Surrogate-model predictions

| crystal | space group | system | theory | remark | (0/2-) level relative to the valence band maximum [eV] |
|---|---|---|---|---|---|
| monoclinic HfO2 | P21/c | Be on Hf's site next to interstitial Be | surrogate HSE06 | shallow levels aren't counted | 5.05 |